film of orthorhombic LaAsTe(001) on Mn5Si3-type Ti$_{5}$Si$_{3}$(10$\bar{1}$0) / ML-r2SCAN+rVV10 (remark: this method failed a lab check) / interfacial work of separation: 2.3 J m⁻²
NaSn [P2$_{1}$2$_{1}$2$_{1}$, no. 19], at T = 300 K / ML-r2SCAN+rVV10 / lattice contribution to thermal conductivity in the isotopically pure limit: 0.5 W/(m K)
AsHgP [Pna2$_{1}$, no. 33], (0 1 0) surface plane, from the bulk band edges / ML-HSE06 / ionization potential: 5.1 eV
Ni$_{7}$O$_{10}$Y$_{2}$ [P$\bar{1}$, no. 2] / ML-HSE06 / estimated E$_{gap}$: 4.1 eV
Mo2WO9 [Aea2], O migration by the vacancy mechanism, charge: -2, path: the easiest / ML-r2SCAN on a learned potential's paths / migration energy: 0.8 eV
NbCuGe3Se5S3 [P1] / ML-r²SCAN / estimated E$_{gap}$: 0.9 eV
amorphous 51.5La$_{2}$O$_{3}$–37.9ZrO$_{2}$–10.6SiO$_{2}$ (mol%) / ML-r2SCAN+rVV10 (remark: a learned potential made the glass) / per-atom formation energy: -3.7 eV/atom
Al$_{3}$Sc(111)/MgWO$_{4}$($\bar{1}$11) interface / ML-r2SCAN+rVV10 with HSE06 band edges / n-type Schottky barrier height: 0.5 eV